ML estimates for materials that may not exist

[ML-r2SCAN+rVV10] RuBa₂As (space group Amm2): real part of the dielectric function at 633 nm = 4.8
[ML-r2SCAN] Co₂Zr₄AsP (space group Pm): real part of the dielectric function at 633 nm = 4.2
[ML-r2SCAN] Ir₂HfSi₂ (space group I4/mmm): real part of the dielectric function at 633 nm = 3.8
[ML-r2SCAN] Hf4BeSbN2 (space group P-6m2): real part of the dielectric function at 633 nm = -3.9
[ML-r2SCAN] Rh₃PtPd₄Ba₂ (space group P4̄m2): real part of the dielectric function at 633 nm = -5.7
[ML-r2SCAN] SnFe₃C (space group Pm3̄m): real part of the dielectric function at 633 nm = 4.4
[ML-r2SCAN] RhFe₃Mo₂ (space group P6₃/mmc): real part of the dielectric function at 633 nm = -2.7
[ML-r2SCAN] AuPd₈NiLa₂ (space group F4̄3m): real part of the dielectric function at 633 nm = -1.0
[ML-r2SCAN] AgAu3Al2 (space group C2/m): real part of the dielectric function at 633 nm = -13.5
[ML-r2SCAN] Ga₆Ti₆Y (space group Immm): real part of the dielectric function at 633 nm = 1.9
[ML-r2SCAN] Au₃Pd₄Nb (space group I4/mmm): real part of the dielectric function at 633 nm = -2.4
[ML-r2SCAN] SnInPd₆ (space group P4/mmm): real part of the dielectric function at 633 nm = -10.7